Predictions of a model fitted to DFT for materials that may not exist (not simulated directly)

| Compound | Symmetry | Method | E_f [eV per atom] |
|---|---|---|---|
| AgAsN | C2/m | ML-r²SCANh | 0.1 |
| Ta2MoO6 | P2/m | ML-r²SCAN+U | -2.7 |